Estimates for ideal, clean interfaces

TaNi2(110) (I4/mmm)/TiC(100) (Fm-3m)
functional: ML-estimated r2SCAN+rVV10
W_sep: 3.3 J/m2

Pnma Pd3B(010) on R-3c RhF3(01-12)
functional: ML-estimated r2SCAN+rVV10
remark: this method failed a lab check: work of separation
W_sep: 1.8 J/m2

Cd(0001) on Ta3N5(011) (pseudobrookite structure)
functional: ML-estimated r2SCAN+rVV10
remark: this method failed its lab check
W_sep: 0.8 J/m2

NbSe2(0001) (P6_3/mmc)/YVO4(110) (I4_1/amd)
functional: ML-estimated r2SCAN+rVV10
remark: this method failed a lab check: work of separation
W_sep: 0.4 J/m2

BaCu2S2(100) (Pnma)/YF3(010) (Pnma)
functional: ML-estimated r2SCAN+rVV10
W_sep: 0.9 J/m2

AuSn(0001) (P6_3/mmc)/Ti2O3(0001) (R-3c)
functional: ML-estimated r2SCAN+rVV10
W_sep: 1.8 J/m2

Fd-3m LaNi2(100) on P41212 SiO2(001)
functional: ML-estimated r2SCAN+rVV10
remark: this method failed a lab check: work of separation
W_sep: 4.1 J/m2

LaS(100) (Fm-3m)/Ti(10-11) (P6_3/mmc)
functional: ML-estimated r2SCAN+rVV10
W_sep: 1.9 J/m2

Ti2O3(0001) (R-3c)/W(111) (Im-3m)
functional: ML-estimated r2SCAN+rVV10
W_sep: 2.8 J/m2

Ga(010) bonded to W2C(101) (ζ-Fe2N structure)
functional: ML-estimated r2SCAN+rVV10
remark: this method has passed no lab check, and failed one on pairs that react
W_sep: 3.1 J/m2

RhTe(10-11) (P6_3/mmc)/In(101) (I4/mmm)
functional: ML-estimated r2SCAN+rVV10
W_sep: 2.1 J/m2

K2S(110) (Fm-3m)/Li2Se(110) (Fm-3m)
functional: ML-estimated r2SCAN+rVV10
W_sep: 0.6 J/m2

Os(0001) on C(0001) (graphite structure)
functional: ML-estimated r2SCAN+rVV10
remark: this method failed its lab check
W_sep: 0.6 J/m2

YPd3(100) (Pm-3m)/CdTe(100) (F-43m)
functional: ML-estimated r2SCAN+rVV10
remark: this method failed a lab check: work of separation
W_sep: 1.5 J/m2

Fd-3m YNi2(110) on P-31c Ti3O(10-11)
functional: ML-estimated r2SCAN+rVV10
W_sep: 3.7 J/m2

Ag(001) bonded to V2O5(001) (shcherbinaite structure)
functional: ML-estimated r2SCAN+rVV10
remark: this method failed a lab check: a work of adhesion's change between two substrates
W_sep: 0.8 J/m2

Na(110) bonded to Y2Si2O7(111) (thortveitite structure)
functional: ML-estimated r2SCAN+rVV10
remark: this method failed a lab check: a work of adhesion's change between two substrates
W_sep: 0.7 J/m2

TiC(100) (Fm-3m)/VP(10-10) (P6_3/mmc)
functional: ML-estimated r2SCAN+rVV10
W_sep: 2.6 J/m2

YP(100) (Fm-3m)/PtSb(10-10) (P6_3/mmc)
functional: ML-estimated r2SCAN+rVV10
W_sep: 0.7 J/m2

Ge2As2Te5(0001) (P-3m1)/Ba2ZrO4(001) (I4/mmm)
functional: ML-estimated r2SCAN+rVV10
W_sep: 0.4 J/m2

P3121 IrGe4(10-10) on Fm-3m CaS(100)
functional: ML-estimated r2SCAN+rVV10
remark: this method failed a lab check: work of separation
W_sep: 0.7 J/m2

YPt2(110) (Fd-3m)/FeAs2(010) (Pnnm)
functional: ML-estimated r2SCAN+rVV10
remark: this method failed a lab check: work of separation
W_sep: 2.2 J/m2

YSi(010) (Cmcm)/Au(100) (Fm-3m)
functional: ML-estimated r2SCAN+rVV10
W_sep: 2.8 J/m2

P-43m Cu3TaSe4(100) on R-3m Ba2NF(10-14)
functional: ML-estimated r2SCAN+rVV10
W_sep: 1.3 J/m2

ScGe2(021) (Cmcm)/SrZrO3(110) (Pm-3m)
functional: ML-estimated r2SCAN+rVV10
remark: this method failed a lab check: work of separation
W_sep: 1.4 J/m2

Ir(111) bonded to TiC(110) (rock salt structure)
functional: ML-estimated r2SCAN+rVV10
remark: this method has passed no lab check, and failed one on pairs that react
W_sep: 5.1 J/m2

Cu3Al(001) (Pmmn)/Re(10-10) (P6_3/mmc)
functional: ML-estimated r2SCAN+rVV10
W_sep: 3.7 J/m2

Nb3B4(001) (Immm)/Ir(110) (Fm-3m)
functional: ML-estimated r2SCAN+rVV10
W_sep: 5.5 J/m2

LuRh2(110) (Fd-3m)/Au(110) (Fm-3m)
functional: ML-estimated r2SCAN+rVV10
W_sep: 3.6 J/m2

BaMoO3(111) (Pm-3m)/BaAg5(0001) (P6/mmm)
functional: ML-estimated r2SCAN+rVV10
W_sep: 1.9 J/m2

Fd-3m LuIr2(111) on Fm-3m Al(111)
functional: ML-estimated r2SCAN+rVV10
W_sep: 4.1 J/m2

TiAl3(001) (I4/mmm)/HfMo2(110) (Fd-3m)
functional: ML-estimated r2SCAN+rVV10
W_sep: 4 J/m2